crystal & theory & remark & Schottky barrier to the conduction band [eV] \\
\hline
Fm-3m Pd(100) on I41/amd YVO4(110) & ML-r2SCAN+rVV10 with HSE06 band edges & this method failed a lab check & 0.64 \\
cubic Ti₂C(111) on rhombohedral LaCuO₂(112̄0) & ML-r2SCAN+rVV10 with HSE06 band edges & this method failed a lab check & 1.08 \\
hexagonal MoC(101̄0) on cubic CdF₂(111) & ML-r2SCAN+rVV10 with HSE06 band edges & this method failed a lab check & 1.02 \\
L21 Co₂FeAl(110) on orthorhombic GeSe(001) & ML-r2SCAN+rVV10 with HSE06 band edges & this method failed a lab check & 0.82 \\
bcc K(100) on tetragonal BaTe₂(112) & ML-r2SCAN+rVV10 with HSE06 band edges & this method failed a lab check & 0.26 \\
Fm-3m Co(110) on Fm-3m Na2Te(111) & ML-r2SCAN+rVV10 with HSE06 band edges & this method failed a lab check & 0.32 \\
cubic LaPd₃(100) on rhombohedral NaTlO₂(101̄4) & ML-r2SCAN+rVV10 with HSE06 band edges & this method failed a lab check & -0.55 \\
fcc Pd(110) on monoclinic Ta₂O₅(100) & ML-r2SCAN+rVV10 with HSE06 band edges & this method failed a lab check & 0.95 \\
Pm-3m LuPd(110) on P-3m1 La2O2S(0001) & ML-r2SCAN+rVV10 with HSE06 band edges & this method failed a lab check & 0.73 \\
hexagonal Hf(0001) on β-Ba₂TiO₄(101̄) & ML-r2SCAN+rVV10 with HSE06 band edges & this method failed a lab check & 1.30 \\
hexagonal Zr(101̄0) on cubic GaSb(100) & ML-r2SCAN+rVV10 with HSE06 band edges & this method failed a lab check & 0.51 \\
orthorhombic SrNbO₃(101) on cubic GeTe(100) & ML-r2SCAN+rVV10 with HSE06 band edges & this method failed a lab check & -0.06 \\
hexagonal NbN(101̄0) on rhombohedral Bi₂Te₂S(0001) & ML-r2SCAN+rVV10 with HSE06 band edges & this method failed a lab check & 0.21 \\
hexagonal YB₂(101̄0) on chalcopyrite-type CuPN₂(100) & ML-r2SCAN+rVV10 with HSE06 band edges & this method failed a lab check & 2.12 \\
Pm-3m CoAl(110) on F-43m InSb(110) & ML-r2SCAN+rVV10 with HSE06 band edges & this method failed a lab check & -0.38 \\
P4/mmm NbRu(101) on Pnma CaZrO3(010) & ML-r2SCAN+rVV10 with HSE06 band edges & this method failed a lab check & 1.59 \\
fcc Ag(110) on orthorhombic SrSi₆N₈(010) & ML-r2SCAN+rVV10 with HSE06 band edges & this method failed a lab check & 2.65 \\
fcc Pd(111) on monoclinic Li₃TaO₄(001) & ML-r2SCAN+rVV10 with HSE06 band edges & this method failed a lab check & 2.85 \\
orthorhombic NiSi(111) on rock-salt MgO(100), lattice match 2 & ML-r2SCAN+rVV10 with HSE06 band edges & this method failed a lab check & 3.11 \\
tetragonal CuAl₂(211) on α-AlAsO₄(011̄2), lattice match 2 & ML-r2SCAN+rVV10 with HSE06 band edges & this method failed a lab check & 1.17 \\
α-Ti₃AlC₂(0001) on rhombohedral CdCN₂(011̄2) & ML-r2SCAN+rVV10 with HSE06 band edges & this method failed a lab check & 1.51 \\
P63/mmc V2AlC(0001) on P63mc AlN(10-10) & ML-r2SCAN+rVV10 with HSE06 band edges & this method failed a lab check & 2.51 \\
Heusler Co₂FeSi(100) on monoclinic Ag₂SiS₃(001) & ML-r2SCAN+rVV10 with HSE06 band edges & this method failed a lab check & 0.96 \\
cubic TiN(100) on tetragonal Bi₂OS₂(001) & ML-r2SCAN+rVV10 with HSE06 band edges & this method failed a lab check & -0.69 \\